Values estimated by a neural network for real and hypothetical materials (not first-principles results).

Task: estimate the ML-HSE result for the (10-1) surface of La2MgTiO6 (P21/c) (from the bulk band edges).
Answer: VBM depth below vacuum 7.1 eV

Task: estimate the ML-r²SCAN+rVV10 result for Te7SeS7O(10-1) surface (P1, triclinic) (from the bulk band edges).
Answer: VBM depth below vacuum 5.2 eV

Task: estimate the ML-HSE result for Cs4KH3F2(100) surface (Immm, orthorhombic) (from the bulk band edges).
Answer: VBM depth below vacuum 3.5 eV

Q: What does ML-r²SCAN give for Na2Ti(BO3)2(201) surface (C2/m, monoclinic) (from the bulk band edges)?
A: The VBM depth below vacuum is 6.3 eV.

Q: What does ML-r²SCAN+rVV10 give for ordered LiIn0.5Ga0.5Te2(102) surface (I-42m, tetragonal) (from the bulk band edges)?
A: The VBM depth below vacuum is 5.6 eV.

Task: estimate the ML-r²SCAN+rVV10 result for C6H18FeN4Se3Sn(111) surface (P1, triclinic) (from the bulk band edges).
Answer: VBM depth below vacuum 3.8 eV

Task: estimate the ML-r²SCAN result for Sr3OsO6(10-1) surface (P2_1/c, monoclinic) (from the bulk band edges).
Answer: VBM depth below vacuum 4.2 eV

Q: What does ML-HSE give for AgGaTeSe(010) surface (Cc, monoclinic) (from the bulk band edges)?
A: The VBM depth below vacuum is 5.6 eV.

Task: estimate the ML-HSE result for La2Mg3N4(100) surface (P2_1/c, monoclinic) (from the bulk band edges).
Answer: VBM depth below vacuum 3.3 eV

Task: estimate the ML-r²SCAN+U result for Li4FeNbW2O12(110) surface (P4_2/m, tetragonal) (from the bulk band edges).
Answer: VBM depth below vacuum 6.6 eV

Task: estimate the ML-HSE result for RbHSeO4(012) surface (P2_12_12_1, orthorhombic) (from the bulk band edges).
Answer: VBM depth below vacuum 8.5 eV

Task: estimate the ML-r²SCAN result for AsTaO5(010) surface (P2_12_12_1, orthorhombic) (from the bulk band edges).
Answer: VBM depth below vacuum 9.8 eV

Task: estimate the ML-r²SCAN result for Mg2AsN3(011) surface (Cmc2_1, orthorhombic) (from the bulk band edges).
Answer: VBM depth below vacuum 5.5 eV

Q: What does ML-HSE give for Nd3CuGeS7(10-10) surface (P6_3, hexagonal) (from the bulk band edges) (remark: 4f levels left out)?
A: The VBM depth below vacuum is 6.1 eV.

Q: What does ML-r²SCAN+rVV10 give for Mg2Ga2SnHgSb6(110) surface (I-42d, tetragonal) (from the bulk band edges)?
A: The VBM depth below vacuum is 4.7 eV.

Task: estimate the ML-r²SCAN result for RuS2(111) surface (Pa-3, cubic) (from the bulk band edges).
Answer: VBM depth below vacuum 6.4 eV